Estimates for ideal, clean interfaces

compound; functional; remark; result
Cs2ZrCl6(100)/InBr(010) stack; ML-estimated r²SCAN+rVV10; -; work of interfacial separation 0.14 J/m²
Mo(110) on LiGaO2(100) (β-NaFeO2 structure); ML-estimated r²SCAN+rVV10; this method failed a lab check: a work of adhesion's change between two substrates; work of separation (WoS) 2.64 J/m²
P63/mmc WS2(0001) on Pnma YScO3(100); ML-estimated r²SCAN+rVV10; -; work of interfacial separation 0.38 J/m²
bcc W(110)/LuVO4(100) stack; ML-estimated r²SCAN+rVV10; this method failed a lab check: work of separation; work of interfacial separation 1.4 J/m²
Cd2GeAs4(001)/CaGeN2(110) stack; ML-estimated r²SCAN+rVV10; -; work of interfacial separation 0.92 J/m²
BaHCl(001)/YNiSb(110) stack; ML-estimated r²SCAN+rVV10; -; work of interfacial separation 0.56 J/m²
Ir2Si(001)/Cu3NbS4(110) stack; ML-estimated r²SCAN+rVV10; this method failed a lab check: work of separation; work of interfacial separation 1.87 J/m²
ZrSiSe(001)/Ta2AlC(0001) stack; ML-estimated r²SCAN+rVV10; -; work of interfacial separation 2.36 J/m²
V3Sb(110)/HfN(100) stack; ML-estimated r²SCAN+rVV10; -; work of interfacial separation 4.2 J/m²
Pnma Ru2Si(010) on I-42d CuGaS2(110); ML-estimated r²SCAN+rVV10; this method failed a lab check: work of separation; work of interfacial separation 1.89 J/m²
Zn(0001) on a fluorite-structured PbF2(110) substrate; ML-estimated r²SCAN+rVV10; this method failed a lab check: a work of adhesion's change between two substrates; work of separation (WoS) 0.34 J/m²
GaF3(10-14)/Bi2MgO6(110) stack; ML-estimated r²SCAN+rVV10; -; work of interfacial separation 1.53 J/m²
Pa-3 PdAs2(110) on F-43m AlSb(110); ML-estimated r²SCAN+rVV10; this method failed a lab check: work of separation; work of interfacial separation 1.32 J/m²
Te(10-10)/CuBSe2(110) stack; ML-estimated r²SCAN+rVV10; -; work of interfacial separation 0.32 J/m²
TaN(10-10) [P-6m2]/ZrTe2(0001) stack; ML-estimated r²SCAN+rVV10; -; work of interfacial separation 0.38 J/m²
B(01-12)/Rb2SnCl6(100) stack; ML-estimated r²SCAN+rVV10; -; work of interfacial separation 0.52 J/m²